These calculated values have been blurred a little, so none is exact

| compound | case | functional | remark | result |
|---|---|---|---|---|
| polar orthorhombic HfO2 | Sc_Hf-Ta_Hf pair | approximate HSE06 | some electrons of Sc_Hf–Ta_Hf(-4) may be the host's own | -2/-4 thermodynamic level (from VBM) 5.5 eV |
| 3C-SiC | vacancy of Si next to a vacancy of Si | approximate HSE06 | v_Si–v_Si(-2) can rearrange into a lower defect; v_Si can rearrange into a lower defect | binding energy (positive if they attract) (Fermi level at the conduction band's bottom) -0.98 eV |